Estimated by a model fitted to DFT

Cu(110) (Fm3̄m)/PtSi(101) (Pnma) junction
functional: ML-predicted r2SCAN+rVV10
work of separation: 2.87 J/m²

WN(0001) (P6̄m2)/Gd₂BiO₂(001) (I4/mmm) junction
functional: ML-predicted r2SCAN+rVV10
work of separation: 4.6 J/m²

Sr(001) on N-terminated MoN(112̄0)
functional: ML-predicted r2SCAN+rVV10
remark: this method has passed no lab check, and failed one on pairs that react
work of separation: 2.12 J/m²

Rh(111) on ZnTiO₃(101̄4)
functional: ML-predicted r2SCAN+rVV10
remark: this method failed a lab check: a work of adhesion's change between two substrates
work of separation: 1.39 J/m²

LaMg₃(110) (Fm3̄m)/NiSb₂(010) (Pnnm) junction
functional: ML-predicted r2SCAN+rVV10
work of separation: 1.95 J/m²

YH₂(111) (Fm3̄m)/Li₃Sb(111) (Fm3̄m) junction
functional: ML-predicted r2SCAN+rVV10
remark: this method failed a lab check: work of separation
work of separation: 0.77 J/m²

P6/mmm TiB2(10-12) on Pm-3m MgPd(110)
functional: ML-predicted r2SCAN+rVV10
work of separation: 2.64 J/m²

GdScO₃(110) (Pnma)/La₂Pd₂O₅(110) (P4₂/m) junction
functional: ML-predicted r2SCAN+rVV10
work of separation: 1.71 J/m²